Cs5InTe2P2Se12 (space group P1) by ML-r2SCAN+rVV10 → shear modulus 6.4 GPa